Machine-learning estimates, not calculations

According to ML-r2SCAN+rVV10, a CoGe2 (110)/FeCo (110) junction has a work of separation (WoS) of 3.6 J/m².

At the ML-r2SCAN+rVV10 level, a CaO (100)/ZnSb2O6 (100) junction shows a work of separation (WoS) of 0.7 J/m².

At the ML-r2SCAN+rVV10 level, a SrZnF4 (112)/LuTaO4 (010) junction shows a work of separation (WoS) of 1.5 J/m².

At the ML-r2SCAN+rVV10 level, a TaNi2 (110)/BaS (100) junction (remark: this method failed a lab check: work of separation) shows a work of separation (WoS) of 1.1 J/m².

At the ML-r2SCAN+rVV10 level, a ZrNi3 (0001)/PtIn2 (111) junction shows a work of separation (WoS) of 2.5 J/m².

According to ML-r2SCAN+rVV10, a Ti (0001)/CaAl4O7 (100) junction (remark: this method failed a lab check: work of separation) has a work of separation (WoS) of 1.9 J/m².

At the ML-r2SCAN+rVV10 level, a Ni2Si (100)/MgAu (110) junction shows a work of separation (WoS) of 2.6 J/m².

At the ML-r2SCAN+rVV10 level, Pnnm Ti2Se(100) on Pm-3m Ca3BiN(110) (remark: this method failed a lab check: work of separation) shows a work of separation (WoS) of 1.1 J/m².

At the ML-r2SCAN+rVV10 level, a Tl (10-10)/InI (001) junction (remark: this method failed a lab check: work of separation) shows a work of separation (WoS) of 0.4 J/m².

At the ML-r2SCAN+rVV10 level, a TmTl (111)/SiC (111)A (F-43m) junction (remark: this method failed a lab check: work of separation) shows a work of separation (WoS) of 3.6 J/m².

At the ML-r2SCAN+rVV10 level, a BaSiN2 (010)/SrIn2O4 (001) junction shows a work of separation (WoS) of 0.8 J/m².

According to ML-r2SCAN+rVV10, a TiAl3 (101)/Pd2B (010) junction has a work of separation (WoS) of 3.7 J/m².

According to ML-r2SCAN+rVV10, an YAlO3 (100)/Ca2ZnN2 (001) junction has a work of separation (WoS) of 0.9 J/m².

At the ML-r2SCAN+rVV10 level, a rhombohedral Ga2O3 (0001)/hexagonal CdSe (0001)A junction shows a work of separation (WoS) of 0.4 J/m².

According to ML-r2SCAN+rVV10, P-3m1 NiTe2(0001) on Fm-3m CoSi2(111) has a work of separation (WoS) of 1.4 J/m².

At the ML-r2SCAN+rVV10 level, a Co2Si (001)/Ti3Se4 (10-10) junction shows a work of separation (WoS) of 2.5 J/m².